Machine-learning estimates, not calculations

[ML-estimated DFT-HSE06] C-type scandium oxide, tin-for-scandium substitution neighboring a molybdenum-for-scandium substitution (remark: shallow levels aren't counted): (3+/2+) triple donor level above the valence band = 2.35 eV
[surrogate DFT-HSE06] wurtzite aluminum nitride (P63mc, No. 186), tantalum-for-aluminum substitution neighboring a barium-for-aluminum substitution (remark: shallow levels aren't counted): (0/1−) acceptor level above the valence band = 4.85 eV